Crystal, Space group, Functional, Speed of sound (transverse waves) [km/s]
AlScCdO4, Imma, ML-r2SCAN meta-GGA, 3.53
Al5Mn2V, I4/mmm, ML-r2SCAN meta-GGA, 4.63
Ba2Ra3H10, P63/mmc, ML-r2SCAN meta-GGA, 1.94
Cu4ZnSn, C2/m, ML-r2SCAN meta-GGA, 2.05
Ga5Nb10Y2Si6, P1, ML-r2SCAN meta-GGA, 3.60
ZnPt2Y3, P4/mmm, ML-r2SCAN meta-GGA, 2.06
PtFeGa12Y3, P4/mmm, ML-r2SCAN meta-GGA, 2.51
Cd2Zr2Ca2SrO9, Pm, ML-r2SCAN meta-GGA, 3.41
Y3NGa3Sn2, P-62m, ML-r2SCAN meta-GGA, 2.23
Cr2As2O7, C2/m, ML-r2SCAN+U, 3.11
GaAu4La2Ge3, P-4m2, ML-r2SCAN meta-GGA, 1.81
MgNi2V2O8, P-1, ML-r2SCAN+U, 3.82
Zr3Hf4LaC8, R-3m, ML-r2SCAN meta-GGA, 4.00
AlCu3Ti, R-3m, ML-r2SCAN meta-GGA, 3.14
IrCu4Sr, Pmma, ML-r2SCAN meta-GGA, 2.12
NbPd6Cu, P4/mmm, ML-r2SCAN meta-GGA, 2.46